Ir2Ru in Immm | ML-r2SCAN | log moment slope with log volume 7.66
CrLaCu2O4 in P-3m1 | ML-r2SCAN+U | log moment slope with log volume 0.23
ReNiSr2O6 in C2/m | ML-r2SCAN | log moment slope with log volume 0.09
ZnNi6Fe in P4/mmm | ML-r2SCAN | log moment slope with log volume 0.59
MgMn3Mo6O24 in R3 | ML-r2SCAN+U | log moment slope with log volume 0.09
Eu2OBr2 in Ibam | ML-r2SCAN+rVV10 | log moment slope with log volume 0.01
Ti3CoS6 in Amm2 | ML-r2SCAN | log moment slope with log volume 1.34
MoPd6Zn in P4/mmm | ML-r2SCAN | log moment slope with log volume 4.03
SnMn2MgO6 in R3 | ML-r2SCAN+U | log moment slope with log volume 0.23
Ni2BiO4 in C2/m | ML-r2SCAN+U | log moment slope with log volume 0.25
V4GaC2As in Cmmm | ML-r2SCAN | log moment slope with log volume 7.53
C12Na34W2V2O26P4 in P-1 | ML-r2SCAN+rVV10 | log moment slope with log volume 0.09
TbVB4 in Pbam | ML-r2SCAN (remark: 4f moments left out) | log moment slope with log volume 4.63
CuPt2Ni in R-3m | ML-r2SCAN | log moment slope with log volume 0.71
Co2Ti11Ba11O40 in P-3m1 | ML-r2SCAN+U | log moment slope with log volume 0.67
HfFeRhAl in F-43m | ML-r2SCAN | log moment slope with log volume 8.31